Machine-learning estimates for real and hypothetical materials (not first-principles results)

When rhodium dioxide on an AlGaN2(000-1) substrate is calculated with ML-r2SCAN with HSE06 band edges (remark: this method failed a lab check), the n-type Schottky barrier height is 3.28 eV.

When NiBi2 on a β-Ga2O3(100) substrate is calculated with ML-r2SCAN with HSE06 band edges (remark: this method failed a lab check), the n-type Schottky barrier height is 0.40 eV.